1. a-Al₀.₄₈Ga₀.₃₉Sr₀.₁₃O₁.₄₃₅: ML-DFT-r2SCAN (remark: a learned potential made the glass) formation energy E_f -2.80 eV/atom
2. BaRh₃Ir₂ [No. 55]: ML-DFT-r2SCAN resistivity ρ at 300 K 45.9 μΩ·cm
3. Ga₃Si₇GeAs₃ [No. 12], As antisite on the Ge site: ML-DFT-HSE06 (remark: further charges may be stable) (0/-) CTL above the VBM 1.38 eV
4. BiScO3/PbSnO3 on Ba0.5Pb0.5SnO3(001): an ML model of a dielectric-dependent hybrid+SOC (remark: this method failed a lab check) VBO (BiScO₃ relative to PbSnO₃) 0.11 eV